Estimates for ideal, clean interfaces

Cmce CoGe$_{2}$(111) on I4/mmm Pt$_{2}$Si(112) | ML-r2SCAN+rVV10 | ideal work of separation (W$_{sep}$) 2.5 J/m²
P6$_{3}$/mcm Zr$_{5}$Al$_{3}$C(10$\bar{1}$0) on Pnma LaScO$_{3}$(001) | ML-r2SCAN+rVV10 (remark: this method failed a lab check: work of separation) | ideal work of separation (W$_{sep}$) 1.9 J/m²
R$\bar{3}$m PtCoO$_{2}$(01$\bar{1}$2) on Fm$\bar{3}$m Co(100) | ML-r2SCAN+rVV10 | ideal work of separation (W$_{sep}$) 3.2 J/m²
P6$_{3}$/mmc Tm(10$\bar{1}$0) on P$\bar{3}$m1 MgI$_{2}$(0001) | ML-r2SCAN+rVV10 (remark: this method failed a lab check: work of separation) | ideal work of separation (W$_{sep}$) 0.6 J/m²
Pm-3m LaB6(111) on Fm-3m Al(110) | ML-r2SCAN+rVV10 | ideal work of separation (W$_{sep}$) 1.3 J/m²
P63/mmc Ta2GaC(0001) on P63mc CdS(0001)A | ML-r2SCAN+rVV10 (remark: this method failed a lab check: work of separation) | ideal work of separation (W$_{sep}$) 2.8 J/m²
Pnma GdScO$_{3}$(001) on Pnma GdGaO$_{3}$(001) | ML-r2SCAN+rVV10 | ideal work of separation (W$_{sep}$) 2.6 J/m²
P6$_{3}$/mmc Ti(0001) on I4/mcm Nb$_{5}$Ge$_{3}$(110) | ML-r2SCAN+rVV10 | ideal work of separation (W$_{sep}$) 4.5 J/m²
Pnma MoGe$_{2}$(001) on P4$_{2}$/mnm SnO$_{2}$(110) | ML-r2SCAN+rVV10 (remark: this method failed a lab check: work of separation) | ideal work of separation (W$_{sep}$) 2 J/m²
Cu(001) on Ti-terminated Mn5Si3-structured Ti$_{5}$Si$_{3}$(0001) | ML-r2SCAN+rVV10 (remark: this method has passed no lab check, and failed one on pairs that react) | separation work 3.6 J/m²
Pm$\bar{3}$m Sr$_{3}$SnO(100) on Pm$\bar{3}$m RuAl(100) | ML-r2SCAN+rVV10 | ideal work of separation (W$_{sep}$) 2.9 J/m²
I4/mcm Ir3Si(001) on Im-3m Li(100) | ML-r2SCAN+rVV10 | ideal work of separation (W$_{sep}$) 3.4 J/m²
P4/nmm LaOF(101) on P$\bar{3}$m1 ThCu$_{2}$P$_{2}$(0001) | ML-r2SCAN+rVV10 | ideal work of separation (W$_{sep}$) 1.1 J/m²
P2$_{1}$3 CoSi(100) on Pm$\bar{3}$m YZn(100) | ML-r2SCAN+rVV10 | ideal work of separation (W$_{sep}$) 3.4 J/m²
Cmcm Hf$_{3}$AlN(010) on Fm$\bar{3}$m Mg$_{2}$Si(110) | ML-r2SCAN+rVV10 (remark: this method failed a lab check: work of separation) | ideal work of separation (W$_{sep}$) 2.8 J/m²
P63mc MoN(10-10) on I-4 Cu2ZnSnSe4(001) | ML-r2SCAN+rVV10 (remark: this method failed a lab check: work of separation) | ideal work of separation (W$_{sep}$) 1.6 J/m²
R$\bar{3}$c LaCuO$_{3}$(01$\bar{1}$2) on Pnnm FeP$_{2}$(101) | ML-r2SCAN+rVV10 (remark: this method failed a lab check: work of separation) | ideal work of separation (W$_{sep}$) 4 J/m²
Pm$\bar{3}$m VIr$_{3}$(100) on Pm$\bar{3}$m LaZn(110) | ML-r2SCAN+rVV10 | ideal work of separation (W$_{sep}$) 4.1 J/m²
Pnma SrY2O4(100) on Fm-3m K2SnCl6(111) | ML-r2SCAN+rVV10 | ideal work of separation (W$_{sep}$) 0.4 J/m²
Al(111) on Sr-terminated orthorhombic perovskite-structured SrSnO$_{3}$(010) | ML-r2SCAN+rVV10 (remark: this method failed a lab check: a work of adhesion's change between two substrates) | separation work 1.3 J/m²
Fm$\bar{3}$m Co(111) on I4/mmm TiAl$_{3}$(001) | ML-r2SCAN+rVV10 | ideal work of separation (W$_{sep}$) 4.2 J/m²
Pbcn FeAl$_{3}$Si$_{2}$(100) on P6$_{3}$/mmc LiO(10$\bar{1}$0) | ML-r2SCAN+rVV10 (remark: this method failed a lab check: work of separation) | ideal work of separation (W$_{sep}$) 0.9 J/m²
Pnma Nb$_{2}$C(100) on Fm$\bar{3}$m PbSe(100) | ML-r2SCAN+rVV10 (remark: this method failed a lab check: work of separation) | ideal work of separation (W$_{sep}$) 2.2 J/m²
P$\bar{6}$m2 WN(0001) on R$\bar{3}$ BiI$_{3}$(01$\bar{1}$2) | ML-r2SCAN+rVV10 (remark: this method failed a lab check: work of separation) | ideal work of separation (W$_{sep}$) 1.4 J/m²